Machine-learning estimates, not calculations

We ran ML-r²SCAN+rVV10 on R-3c AlF3(10-11) deposited on Fd-3m C(111) and found that its work of separation is 1.82 J/m². When P4/mbm V3B2(100) deposited on Im-3m Cr(100) is calculated with ML-r²SCAN+rVV10, the work of separation is 4.92 J/m². When Fm-3m PbSe(100) deposited on Fm-3m RbF(100) is calculated with ML-r²SCAN+rVV10, the work of separation is 0.3 J/m². When Ca(111) on top of Mo-terminated MoB2(0001) is calculated with ML-r²SCAN+rVV10 (remark: this method has passed no lab check, and failed one on pairs that react), the work of separation is 2.23 J/m². When Pnma Ru4Si3(001) on Pbam Ru5Si3(010) is calculated with ML-r²SCAN+rVV10, the work of separation is 5.52 J/m². We ran ML-r²SCAN+rVV10 on P63/mcm Y5Si3(10-10) on Fm-3m BaF2(110) (remark: this method failed a lab check: work of separation) and found that its work of separation is 1.07 J/m². When Pmmn RuB2(110) deposited on P4/nmm LaOCl(001) is calculated with ML-r²SCAN+rVV10 (remark: this method failed a lab check: work of separation), the work of separation is 0.45 J/m². We ran ML-r²SCAN+rVV10 on Fm-3m Ir(111) deposited on P-62m Pd2Si(11-21) and found that its work of separation is 4.3 J/m².